{"compound": "CaLa3Mg12", "space_group": "P4/mmm, #123", "method": "ML-DFT (r2SCAN)", "interband ε2 (1.5 eV)": 25.0}
{"compound": "Mg3PdPt", "space_group": "Cmcm", "method": "ML-DFT (r2SCAN)", "interband ε2 (1.5 eV)": 11.5}
{"compound": "Y3Sb2As", "space_group": "P-3m1, #164", "method": "ML-r²SCAN+rVV10", "interband ε2 (1.5 eV)": 12.6}
{"compound": "V4Zn", "space_group": "I4/m", "method": "ML-DFT (r2SCAN)", "interband ε2 (1.5 eV)": 31.8}
{"compound": "TiAuAl4", "space_group": "P6/mmm, #191", "method": "ML-DFT (r2SCAN)", "interband ε2 (1.5 eV)": 26.2}
{"compound": "SrCaAu2In4", "space_group": "Amm2", "method": "ML-DFT (r2SCAN)", "interband ε2 (1.5 eV)": 26.0}
{"compound": "SrRuGe", "space_group": "Pnma, #62", "method": "ML-DFT (r2SCAN)", "interband ε2 (1.5 eV)": 17.9}
{"compound": "HfTaRhAs", "space_group": "P4/m, #83", "method": "ML-DFT (r2SCAN)", "interband ε2 (1.5 eV)": 26.9}
{"compound": "Mn2CuBe7Al2", "space_group": "R-3m", "method": "ML-DFT (r2SCAN)", "interband ε2 (1.5 eV)": 26.9}
{"compound": "SnNbTe5", "space_group": "Cmcm", "method": "ML-r²SCAN+rVV10", "interband ε2 (1.5 eV)": 16.4}
{"compound": "La3CuGa3Sn2", "space_group": "P-62m, #189", "method": "ML-DFT (r2SCAN)", "interband ε2 (1.5 eV)": 33.2}
{"compound": "Nb3Cr2In", "space_group": "Fd-3m, #227", "method": "ML-DFT (r2SCAN)", "interband ε2 (1.5 eV)": 39.0}
{"compound": "Sr2In13CoBi3Sb2", "space_group": "P-42m, #111", "method": "ML-r²SCAN+rVV10", "interband ε2 (1.5 eV)": 38.4}
{"compound": "Al2CrNi12Mo", "space_group": "I2_13, #199", "method": "ML-DFT (r2SCAN)", "interband ε2 (1.5 eV)": 52.0}
{"compound": "titanium monosulphide", "space_group": "Cmcm, #63", "method": "ML-DFT (r2SCAN)", "interband ε2 (1.5 eV)": 22.3}
{"compound": "Ba2Pt4Ga3Sb", "space_group": "P-4m2", "method": "ML-DFT (r2SCAN)", "interband ε2 (1.5 eV)": 26.4}